Surrogate-model predictions for materials that may not exist.

- CaBr2·2H2O (C2/m): ML-r2SCAN average electron effective mass 0.4 m_0
- amorphous Pb0.59La0.41O1.205: ML-r2SCAN with HSE06's shift (remark: a learned potential made the glass; this method failed a lab check) estimated Tauc band gap 2.6 eV
- Co2Cu11Si2Pd (R3m): ML-r2SCAN estimated band gap 0.0 eV
- D0a Cu3Al(001) deposited on cubic SrTiO3(100), coincidence cell 3: ML-r2SCAN+rVV10 (remark: this method failed a lab check) ideal work of separation 1.4 J/m2
- tetragonal Y4B3 (I4/mmm, no. 139): ML-r2SCAN E_f -0.3 eV atom⁻¹
- tetragonal TaRuC2 (P4/nmm, no. 129): ML-r2SCAN, quasi-harmonic to first order average linear CTE at 300 K (r2SCAN) 6 ×10⁻⁶ K⁻¹
- Ti3Cu2C2 (R-3m): ML-r2SCAN E_f -0.6 eV atom⁻¹
- tetragonal AlGeClO4 (I-42m, no. 121): ML-r2SCAN and r2SCAN+rVV10 total (electronic + ionic) dielectric constant 7
- (11-21) hexagonal Ho6WSn2 surface (P-62m, no. 189): ML-r2SCAN workfunction 3.3 eV
- trigonal GaAg11Hg3Pd15 (P3, no. 143): ML-PBEsol + SOC intrinsic resistivity at 300 K 7 uOhm cm
- interface of GaSb with Al0.0625Ga0.9375P0.875Sb0.125, coherently strained to (001)-oriented In0.25Ga0.75As: ML-HSE06 + SOC (remark: this method failed a lab check) conduction band offset of Al0.0625Ga0.9375P0.875Sb0.125 with respect to GaSb -0.2 eV
- (010) orthorhombic ZnBeS2 surface (Pna2_1, no. 33): ML-r2SCAN VBM depth below vacuum 6.6 eV
- trigonal Ti8ZnGe3W9N3 (P-3m1, no. 164): ML-r2SCAN free-carrier plasma frequency 2.5 eV
- tetragonal PbGeO3 (P4mm, no. 99), vacant oxygen site (Va_{O}): ML-HSE06 (remark: further charges may be stable) charge-state transition level (0/+) referenced to the VBM 1.9 eV
- 1L PdSe2/TiS2 interface: ML-r2SCAN+rVV10 Wad (unrelaxed) 0.3 J/m2
- amorphous As71Nb29: ML-r2SCAN with HSE06's shift (remark: a learned potential made the glass; this method failed a lab check) estimated Tauc band gap 1.9 eV